Surrogate-model predictions

We ran ML-estimated r2SCAN+rVV10 on Ni(111) on Mo2B(101) (CuAl2 structure) (remark: this method has passed no lab check, and failed one on pairs that react) and found that its work of separation is 4.6 J m-2. When the orthorhombic TiGe2(001)/cubic Nb3Au(111) interface is calculated with ML-estimated r2SCAN+rVV10, the work of separation is 3.5 J m-2. We ran ML-estimated r2SCAN+rVV10 on Ce(111) deposited on Nb-terminated aluminium diboride-type NbB2(0001) (remark: this method has passed no lab check, and failed one on pairs that react) and found that its work of separation is 3.5 J m-2. We ran ML-estimated r2SCAN+rVV10 on the tetragonal W2B(101)/cubic CoAl(100) interface and found that its work of separation is 6.5 J m-2. We ran ML-estimated r2SCAN+rVV10 on P-6m2 MoP(10-11) on Fm-3m MgO(100) (remark: this method failed a lab check: work of separation) and found that its work of separation is 1 J m-2. We ran ML-estimated r2SCAN+rVV10 on the cubic Pt(100)/tetragonal Nb5Si3(110) interface and found that its work of separation is 5.7 J m-2. We ran ML-estimated r2SCAN+rVV10 on the cubic NdCd(111)/tetragonal MnPt(110) interface and found that its work of separation is 2.9 J m-2. When the cubic GaAs(110)/orthorhombic SrHfO3(010) interface is calculated with ML-estimated r2SCAN+rVV10, the work of separation is 0.9 J m-2. We ran ML-estimated r2SCAN+rVV10 on CuZn(110) deposited on C40-type NbSi2(0001) (remark: this method has passed no lab check, and failed one on pairs that react) and found that its work of separation is 3.1 J m-2. When the tetragonal V8N(100)/tetragonal In(101) interface is calculated with ML-estimated r2SCAN+rVV10, the work of separation is 2.9 J m-2. We ran ML-estimated r2SCAN+rVV10 on Ti(0001) deposited on Si-terminated W5Si3-type Mo5Si3(110) (remark: this method has passed no lab check, and failed one on pairs that react) and found that its work of separation is 4.6 J m-2. When the hexagonal Hf5Ge3(10-10)/trigonal Ag2F(10-10) interface is calculated with ML-estimated r2SCAN+rVV10, the work of separation is 3.6 J m-2. When Pm-3m ScPt3(110) on P4/mmm FeNi(001) is calculated with ML-estimated r2SCAN+rVV10, the work of separation is 4.4 J m-2. We ran ML-estimated r2SCAN+rVV10 on Fm-3m Rh(110) on Fm-3m Pd(100) and found that its work of separation is 3.8 J m-2. We ran ML-estimated r2SCAN+rVV10 on P63/mmc PdTe(10-11) on Pm-3m SmRh(110) and found that its work of separation is 2.1 J m-2. We ran ML-estimated r2SCAN+rVV10 on the trigonal Ge2As2Te5(0001)/tetragonal Ga2Te5(100) interface and found that its work of separation is 0.2 J m-2. We ran ML-estimated r2SCAN+rVV10 on the tetragonal Nb4O5(101)/trigonal Sc2C(10-10) interface and found that its work of separation is 2.6 J m-2. We ran ML-estimated r2SCAN+rVV10 on the cubic Pt(110)/cubic KMgH3(110) interface (remark: this method failed a lab check: work of separation) and found that its work of separation is 2.5 J m-2. We ran ML-estimated r2SCAN+rVV10 on Pbcn W2C(101) on P63/mmc Tb(0001) and found that its work of separation is 4.4 J m-2. We ran ML-estimated r2SCAN+rVV10 on the tetragonal TaRu(110)/cubic Co(110) interface and found that its work of separation is 4.8 J m-2. When the cubic NbFeSb(110)/cubic KI(110) interface is calculated with ML-estimated r2SCAN+rVV10, the work of separation is 0.7 J m-2. When R-3m Y2C(0001) on Fm-3m DyH2(110) is calculated with ML-estimated r2SCAN+rVV10, the work of separation is 1.3 J m-2. We ran ML-estimated r2SCAN+rVV10 on the hexagonal NbSe2(0001)/tetragonal ZrS(001) interface and found that its work of separation is 0.7 J m-2. We ran ML-estimated r2SCAN+rVV10 on the orthorhombic Ta5B6(010)/cubic PbTe(100) interface (remark: this method failed a lab check: work of separation) and found that its work of separation is 1.4 J m-2.